The following values are all machine-learning estimates of the named functional's results, rather than calculations or measurements. Some random noise has been added.

Using estimated r²SCAN, we find that the work of separation (relaxed separated slabs minus the joined interface, per unit area, with the impurity on its preferred side) for TiN(001) on TiO2(100) (rutile structure) with 0.50 ML of nitrogen where the two meet (remark: not checked against measurements) is about 0.25 J m-2.
The estimated HSE complex binding energy (isolated defects minus complex) for neutral pair from neutral constituents for a pair made of a Hf interstitial and a substitutional Se impurity at the O site in α-quartz germanium dioxide is about -1.5 eV.
Estimated r²SCAN dopant segregation energy for phosphorus substituting for Si at the boundary between Si(111) and a film of PdSn (relaxed from COD 9008938) (remark: an idealized interface): -0.6 eV.
What does estimated HSE give for the pairing energy for neutral pair from neutral constituents (positive = bound) of La on Ge's site next to interstitial Zn in diamond-cubic Ge (Fd-3m)? 2.4 eV.
With the estimated HSE functional, the Eb (energy released on pairing) for neutral pair from neutral constituents for the Bᵢ–O_Si center in zinc blende Si₀.₅Ge₀.₅ (F4̄3m, #216, an ordered alloy) works out to 4.3 eV.
Estimated relaxed separation energy per unit area for Nb(110) deposited over 8.9 atoms of oxygen per square nanometre on HfO2(101) (tetragonal zirconia structure) (remark: this method failed a lab check: a work of adhesion's change between two substrates) (estimated r²SCAN+rVV10): about 1.5 J m-2.
What does estimated HSE give for the E_bind (neutral defects, positive means attraction) of the Ru_Si-Bi_Ge complex in zinc blende Si0.5Ge0.5 (an ordered alloy)? 1.2 eV.
Our estimated HSE estimate of the E_bind (neutral defects, positive = bound) for Ba on Si's site next to Br on N's site in beta-Si3N4 (P63/m) is 7.9 eV.
For the relaxed work of separation (impurity left on the energetically preferred surface) of Pd(001) on C-terminated WC(0001) (tungsten carbide structure) with fluorine impurities at 2.3e14 cm⁻² between them (remark: not checked against measurements), estimated r²SCAN yields about 4.1 J m-2.
For YB2(10-11) (aluminium diboride structure) coated with Be(0001), with 0.28 ML of hydrogen at the boundary (remark: not checked against measurements), the interfacial work of separation expected from estimated r²SCAN is 0.8 J m-2.
Modelling one boron atom in an interstitial position at an interface site in the Zr5Ge3/Si(100) stack (remark: an idealized interface) with estimated r²SCAN, one finds that the segregation energy per atom (most stable interface position minus a position inside the semiconductor) is about -3.6 eV.
For NiAl(110)/ThO2(111) (fluorite structure) with 3.2 boron atoms per square nanometre between film and substrate (remark: this method failed a lab check: a work of adhesion's change between two substrates), the relaxed separation work expected from estimated r²SCAN+rVV10 is 1.7 J m-2.
The estimated r²SCAN prediction for the dopant segregation energy (best interface site relative to the semiconductor interior, negative if the interface is preferred) of substitutional boron on the Ge site at the interface between PtPb4 and Ge(111) (remark: an idealized interface) is about -0.07 eV.
With estimated HSE, the pairing energy (positive = bound) for neutral defects for the Alᵢ-V_P associate in GaP is 3.6 eV.
Property: interface segregation energy (referenced to the dopant inside the semiconductor, negative if the best interface site attracts it); system: the Sc_i defect at the buried interface of Er5Si3-covered Ge(111) (remark: an idealized interface); estimated r²SCAN value: -1.4 eV.
According to estimated r²SCAN, the interfacial segregation energy (energy at the preferred interface site, taking the semiconductor interior as zero) for an interface between Re (hcp) and Si(100) containing a single scandium interstitial (remark: an idealized interface) equals -3.1 eV.
Property: defect-pair binding energy; system: a defect pair in monolayer MoS2 with an adsorbed ruthenium atom next to one bromine atom in place of a host S atom (remark: all defects neutral); estimated HSE value: 1.9 eV.
The table lists the estimated HSE binding energy of the added interstitial for the complex formed when one hydrogen atom in an interstitial position joins a single B3V defect in diamond-cubic Ge (Fd-3m) (remark: all defects neutral) as 3.0 eV.
